| crystal | symmetry | theory | real part of the dielectric constant at a wavelength of 633 nm |
|---|---|---|---|
| orthorhombic Mo14NbZr | Cmmm | ML-r2SCAN | -2.2 |
| cubic CuMgMn2Ni10Zr | I-43m | ML-r2SCAN | -7.4 |
| cubic Ag2CoGa7 | Pm-3m | ML-r2SCAN | -8.5 |
| orthorhombic Hf2NbSn2V | Immm | ML-r2SCAN | 2.2 |
| Mg2ZrZn9 | P4/mmm | ML-r2SCAN | -12.7 |
| monoclinic Al15Ca7Mn9NiSn3 | Pm | ML-r2SCAN | 0.4 |
| orthorhombic AsCuSe | Pnma | ML-r2SCAN | 10.6 |
| tetragonal Hf3Mg5N2 | I41/a | ML-r2SCAN | -5.3 |
| triclinic Ir2SnTa2 | P-1 | ML-r2SCAN | 9.7 |
| monoclinic C4Hf8Ni2OZn | Pm | ML-r2SCAN | 0.3 |
| Y6Zn2Ga12CuRh9 | C2/m | ML-r2SCAN | -5.2 |
| orthorhombic ordered In0.625Ga0.375 | Cmmm | ML-r2SCAN | -47.1 |